To the reader: each result here is what a machine-learned model estimates the named functional would give, not a calculation or measurement. Some random noise has been added.

Density functional theory with surrogate HSE06 puts the neutral complex binding energy for the Mg-on-Ge substitution in the first coordination shell of a single Se atom replacing Ge in Ge at about 2.48 eV.
With exchange and correlation described by surrogate r2SCAN, the interfacial segregation energy for one Na atom in an interstitial position at the interface of Na on SiGe(001) (remark: an idealized interface) is -1.03 eV.
We report the surrogate r2SCAN+rVV10 separation energy per unit area (after relaxation, impurity kept on the side that minimizes the energy) for an interface holding Zr at a dose of 8.9e14 cm^-2 between Sn(100) and β-gallia-type Ga2O3(100) (remark: this method failed a lab check: a work of adhesion's change between two substrates) as 2.40 J/m².
System: an interface holding C at an areal density of 8.2 nm^-2 between Na(110) and C54-type TiSi2(001) (remark: not checked against measurements); functional: surrogate r2SCAN; relaxed film-substrate work of separation: about 1.16 J/m².
System: an interface between VIr3 and Ge(001) containing one Mo atom in an interstitial position (remark: an idealized interface); functional: surrogate r2SCAN; segregation energy per atom (most stable interface position minus a position inside the semiconductor): about -2.8 eV.
Within surrogate r2SCAN, the relaxed work of adhesion for the Ni(001)-on-TiO2-ended cubic perovskite-type SrTiO3(001) interface carrying N at 13.2 atoms per nm² (remark: not checked against measurements) comes to 0.2 J/m².
The surrogate HSE06 value of the pairwise binding energy for the nearest-neighbour configuration of Cl at an interstitial site and a single Ni interstitial in CaF2 (Fm-3m) (remark: all defects neutral) is about 6.94 eV.
For a complex of Sb at a site normally held by W and a single Se vacancy at nearest-neighbour separation in WSe2 (P63/mmc), the complex binding energy (sum of the two neutral formation energies minus that of the neutral pair) expected from surrogate HSE06 is 1.81 eV.
The surrogate HSE06 value of the neutral complex binding energy for an interstitial W atom directly beside interstitial Ag in bixbyite Sc2O3 is about -0.1 eV.
Property: complex binding energy (sum of the two neutral formation energies minus that of the neutral pair); system: a complex of substitutional Re on the Ti site and interstitial Cl at nearest-neighbour separation in SrTiO3 (I4/mcm); surrogate HSE06 value: about 2.0 eV.
The surrogate r2SCAN value of the bulk-to-interface segregation energy for Os on Si(111) with one Ti atom in an interstitial position at the interface (remark: an idealized interface) is -2.39 eV.
For the minimum segregation energy (interface minus semiconductor interior, at the most favourable site) of N at an interstitial site in the interfacial region of amorphous Al2Mg2O5/Si(001) (remark: an idealized interface; a learned potential made the glass), surrogate r2SCAN yields -1.4 eV.
